| Compound | Method | Remark | Schottky barrier height for electrons [eV] |
|---|---|---|---|
| PtTe on BP(110) | ML-r²SCAN with HSE06 band edges | this method failed a lab check | 1.3 |
| Ag₃Sb/Si(111) Schottky junction | ML-r²SCAN with HSE06 band edges | this method failed a lab check | 0.7 |